Ga3Pd2Ca [P6/mmm] / ML-DFT (r2SCAN) / estimated energy gap: 0.00 eV
SrLa3MgAs6 [I4/mmm] / ML-r2SCAN+rVV10 / estimated energy gap: 0.00 eV
FeRu2Ca8 [Cm] / ML-DFT (r2SCAN) / estimated energy gap: 0.00 eV
La2PdAl2 [C2/m] / ML-DFT (r2SCAN) / estimated energy gap: 0.00 eV